{"formula": "SrF2(110) grown on K2S3(100)", "xc": "ML-r2SCAN+rVV10 with HSE06 band edges", "valence offset (film less substrate) [eV]": -4.34}
{"formula": "(1 0 2) tetragonal Pd2 S1 Se1 surface", "sg": "#132", "xc": "ML-r2SCAN+rVV10", "work function [eV]": 5.48}
{"formula": "Co80Ta15P5 metallic glass", "xc": "ML-r²SCAN", "remark": "a learned potential made the glass; the modulus is about 15% above a fully relaxed glass's", "Young's modulus [GPa]": 168}
{"formula": "LaAlO3(10−10) covered by Co(0001)", "xc": "ML-r2SCAN+rVV10 with HSE06 band edges", "electron barrier [eV]": 1.91}
{"formula": "Ba4Co4GeSi3", "sg": "Pmn21", "xc": "ML-PBEsol", "shear modulus [GPa]": 19.2}
{"formula": "rhombohedral Li4 Nb3 O12 P1", "sg": "#146", "case": "interstitial hydrogen", "xc": "ML-HSE06", "remark": "further charges may be stable", "transition level above valence band (0/-1) [eV]": 4.51}
{"formula": "(1 0 -1) monoclinic Nb2 Te4 V1 surface", "sg": "#11", "xc": "ML-r2SCAN+rVV10", "surface energy [J/m2]": 0.42}
{"formula": "ScO(OH)", "sg": "Pnma", "xc": "ML-r2SCAN+rVV10", "shear modulus [GPa]": 60}